Machine-learning estimates for materials that may not exist (not simulated directly)

We ran ML-r2SCAN shifted to the HSE06 gap on Na3GaSiO5 (Pna21) and found that its estimated onset energy in excess of the band gap E_g is 0.460 eV.